Properties predicted by machine learning for possibly hypothetical materials (not first-principles results):

Calculations on ML WS2 covered by a-Ga0.6Zr0.4O1.7 with ML-r²SCAN with hybrid band edges (remark: a learned potential made the glass; this method failed a lab check) yield a conduction-edge offset (Ga0.6Zr0.4O1.7 relative to WS2) of 0.79 eV. Calculations on a neutral vacancy on the antimony sublattice in Cu3SbTe4 (I-42m, tetragonal) (antimony chemical potential at its upper limit) with ML-r²SCAN+rVV10 yield a ΔEf of 1.44 eV. Calculations on aluminum silicon zirconium oxynitride glass (Si/(Al+Si+Zr) = 0.32, Zr/(Al+Si+Zr) = 0.15, N/(N+O) = 0.33) with ML-r²SCAN+rVV10 (remark: a learned potential made the glass) yield a Young modulus of 157 GPa. Calculations on silicon tantalum lanthanum oxynitride glass (Ta/(Si+Ta+La) = 0.27, La/(Si+Ta+La) = 0.07, N/(N+O) = 0.25) with ML-DFT (r2SCAN) (remark: a learned potential made the glass) yield an energy of formation of -2.43 eV atom⁻¹. With ML-r²SCAN+rVV10, we obtain for RuOBr2 in bilayer form (remark: this method failed a lab check) a work of separation W_sep of 0.276 J m-2. Calculations on Ir2Sn3 (P-3m1, trigonal) with ML-DFT (r2SCAN) yield an estimated electronic band gap of 0.00 eV. With ML-DFT (r2SCAN), we obtain for SrVO2(PO4) (P2_1/c, monoclinic) an electronic contribution to the dielectric constant of 3.50. Calculations on the (10-10) surface of Ge5C2N4 (P6_3cm, hexagonal) with ML-DFT (r2SCAN) yield an ionisation energy of 5.41 eV. Calculations on cubic InTe (110)/tetragonal YPO4 (100) with ML-r²SCAN+rVV10 with HSE06 band edges (remark: this method failed a lab check) yield an n-type SBH of 3.57 eV. Calculations on YCoSiN (P4/nmm, tetragonal) with ML-DFT (r2SCAN) yield an incompressibility of 173 GPa. With ML-DFT (r2SCAN), we obtain for Be3Al4V2Se12 (P-1) an estimated electronic band gap of 0.38 eV. Calculations on a neutral vacancy on the iron sublattice in WFe2B4 (Immm, orthorhombic) (iron chemical potential at its upper limit) with ML-DFT (r2SCAN) yield a ΔEf of 1.19 eV.